Estimates, from a fitted model

compound | ML-estimated average atomic volume [Å³]
Cu4Se4Pb4C4ClO28 (I4/m) is 14.0
Na₁.₉Cs₀.₁Mg₂Si₆O₁₅ is 12.6
Si₂B₃ClO₈ is 12.3
CuSe₄H₂Pb₆O₂₀ is 14.6
KNi2As3O10 is 13.4
VH₆C₄Br₂N₂O is 13.1
CaP₂H₃N₉O is 11.1
CsLaTe₂ is 43
Sr2HfCu2Se2O2 is 17.8
Na5AuS12 is 23
CuH₃C₄N₃O₄ is 11.4
Co₀.₃Fe₀.₇Sb₂O₄F₀.₄₉ is 15.1
AgAl₀.₀₇Ga₀.₉₃O₂ is 12.2
K₃LiFeCl₆ is 25
Ba3BiCe0.1La0.9S6 is 29
Mo4PtO8F12 is 14.3
orthorhombic K₃RuHO₂F₇ (Pbcn, No. 60) is 15.1
Ba₉Sc₂O₁₂ is 19.0
MgCoAs₂O₇ is 11.7
ZnCr₄FeH₂O₁₂ is 9.6
GaB₆H₆C₂Cl₆ is 15.9
Ba2S2Se2Si is 28
KHSeO₄ is 14.9
MnH₆C₁.₉₂Si₀.₀₈SO₆ is 9.9